Task: estimate the ML-r2SCAN+rVV10 with HSE06 band edges result for P on the Ga site (PGa) in chalcopyrite Ga0.5Al0.5P (remark: further charges may be stable).
Answer: charge-state transition level (+/0) referenced to the VBM 1.40 eV

Q: What does ML-HSE give for Zr on Dy's site in Dy2TeSe2 (Immm) (remark: further charges may be stable; 4f levels left out)?
A: The charge-state transition level (+/0) referenced to the VBM is 1.56 eV.

Q: What does ML-r2SCAN with HSE06 band edges give for vanadium at the Zr position in K2ZrSi3O9 (P63/m) (remark: further charges may be stable)?
A: The charge-state transition level (+/0) referenced to the VBM is 2.29 eV.

Task: estimate the ML-DD-RSH-CAM result for H in an interstitial position (H_i) in lithium niobite (LiNbO2) (P63/mmc) (remark: further charges may be stable).
Answer: charge-state transition level (+/0) referenced to the VBM 1.81 eV

Q: What does ML-DD-RSH-CAM give for the O vacancy (VO) in Ni3TiO5 (P21/c) (remark: further charges may be stable)?
A: The charge-state transition level (+/0) referenced to the VBM is 3.18 eV.

Q: What does ML-r2SCAN with HSE06 band edges give for the Se vacancy (VSe) in praseodymium oxyselenide (Pr2O2Se) (I4/mmm) (remark: further charges may be stable; 4f levels left out)?
A: The charge-state transition level (+/0) referenced to the VBM is 2.57 eV.

Task: estimate the ML-r2SCAN with HSE06 band edges result for the C vacancy (VC) in Al5C3N (P63mc) (remark: further charges may be stable).
Answer: charge-state transition level (+/0) referenced to the VBM 1.52 eV

Q: What does ML-r2SCAN with HSE06 band edges give for Ga on Mg's site in MgSeO3 (Pnma) (remark: further charges may be stable)?
A: The charge-state transition level (+/0) referenced to the VBM is 3.26 eV.

Task: estimate the ML-r2SCAN with HSE06 band edges result for Ba at the Rb position (BaRb) in Rb2Pb2O3 (I213) (remark: further charges may be stable).
Answer: charge-state transition level (+/0) referenced to the VBM 2.01 eV

Task: estimate the ML-HSE result for F at the O position (FO) in K2BaMo2O8 (R-3m) (remark: further charges may be stable).
Answer: charge-state transition level (+/0) referenced to the VBM 4.16 eV

Q: What does ML-HSE give for the Fe self-interstitial (Fe_i) in lutetium iron garnet (Lu3Fe5O12) (remark: further charges may be stable)?
A: The charge-state transition level (+/0) referenced to the VBM is 3.30 eV.

Task: estimate the ML-r2SCAN+rVV10 with HSE06 band edges result for the O vacancy (VO) in orthorhombic antiperovskite Ba3GeO (remark: further charges may be stable).
Answer: charge-state transition level (+/0) referenced to the VBM 0.43 eV